Machine-learning estimates, not calculations

With surrogate DFT-HSE06, we obtain for a vacancy of Zr next to a vacancy of Zr in HfZrO4 [Pc] (an ordered alloy) an E_b ((V_Zr-V_Zr)^{0} formed from V_Zr^{0} + V_Zr^{0}, > 0 is attractive) of 1.46 eV.